Estimates, from a fitted model

# ML-estimated hardness [GPa]; ML-estimated Debye temperature [kelvins]
Ag2SbCl7 is 0.67 148
TaNbMoGa is 6.7 333
PrMn2P2 is 4.98 353
Ta0.7Nb0.3C0.93 is 16.0 632
Si0.4Ge0.6O2 is 9.2 443
MgNb8 is 3.13 262